# ML estimates for possibly hypothetical materials (not first-principles results)

| Formula | Symmetry | Functional | Remark | Estimated band gap [eV] |
|---|---|---|---|---|
| tetragonal LiHgCdNiPo4 | I-4 | ML-HSE06+D3 | - | 0.0 |
| tetragonal La5Mg2Zr5Cu3O5 | P4mm | ML-HSE06 | - | 0.0 |
| orthorhombic Cs5MnS4F2 | Amm2 | ML-DD-r2SCANH with spin-orbit coupling | - | 2.8 |
| monoclinic Sn4Fe6S13 | C2/m | ML-HSE06 | - | 0.5 |
| triclinic Cu3Zn8SnTe12 | P1 | ML-HSEsol | - | 0.2 |
| monoclinic Mn5NbGe2P6O27 | Pm | ML-HSE06 | - | 2.1 |
| ZnRhCaS4 | Imma | ML-HSE06 | - | 0.0 |
| orthorhombic CaMgH4 | Cmcm | ML-HSE06 | - | 3.5 |
| tetragonal Li3BeH5 | I4/mcm | ML-HSE06 | - | 4.8 |
| Cu31O16 | R-3m | ML-HSE06 | - | 0.1 |
| tetragonal Ag16BiIn7Al8Se32 | I-4 | ML-HSEsol | - | 1.4 |
| trigonal LaMnCrO6 | P-31c | ML-HSE06 | - | 1.8 |
| monoclinic NiSO4 | Pm | ML-HSE06 | - | 5.0 |
| WRhMo2 | P4/mmm | ML-HSE06 | - | 0.0 |
| tetragonal NdRuAsO | P4/nmm | ML-HSE06 | 4f levels left out | 0.0 |
| rhombohedral Li5AsCl2 | R-3m | ML-GW (G0W0@r2SCAN) | - | 3.1 |
| rhombohedral Ba6ZnHf(BO3)6 | R-3 | ML-DD-r2SCANH with spin-orbit coupling | - | 7.9 |
| orthorhombic V2CoO3(SO4) | Pbcm | ML-HSE06 | - | 2.9 |
| trigonal CsClO4 | P3m1 | ML-HSE06 | - | 7.7 |
| orthorhombic ordered Na3Ta1.5Nb1.5O12B2 | Pmc2_1 | ML-HSE06 | - | 3.9 |
| triclinic C17Li18FeO | P1 | ML-HSE06 | - | 2.1 |
| orthorhombic (CO2)8Au(TaF6)7F6 | Cmmm | ML-HSE06+D3 | - | 3.6 |
| tetragonal ordered Ge0.2Si0.8C | I-4 | ML-HSE06 | - | 2.6 |
| tetragonal Fr2AmBr4 | I4/mmm | ML-HSE06 | - | 1.8 |
| SrNa2SiTe4 | I222 | ML-G0W0 with spin-orbit coupling | - | 1.7 |
| monoclinic Ba2Ti2NiAs2XeO16 | P2_1/c | ML-HSE06 | - | 2.9 |
| monoclinic GdScTl2S4 | Pm | ML-HSE06 | - | 1.9 |
| rhombohedral Sc4VNi12B3 | R-3m | ML-HSE06 | - | 0.0 |
| tetragonal SrHgCl4 | I4_1/a | ML-DD-r2SCANH with spin-orbit coupling | - | 5.4 |
| monoclinic KCe3Si2S8I2 | C2/c | ML-HSE06 | - | 3.6 |
| orthorhombic LiCd2F5 | Cmmm | ML-GW (G0W0@r2SCAN) | - | 7.4 |
| Mn2InTiTe5 | Cmcm | ML-HSE06 | - | 0.0 |